- O2Sb3Sr6 (No. 139): ML-r2SCAN+rVV10 cohesive energy 4.2 eV/atom
- H6K2N3Na (No. 84): ML-r2SCAN shifted to the HSE06 gap Abbe number 30
- AuCu2Ge4 (No. 166): ML-r2SCAN meta-GGA Debye temperature 209 K
- Ca4Hf3Mn8Se8U (No. 148): ML-r2SCAN meta-GGA vibrational free energy (298 K) -32 meV/atom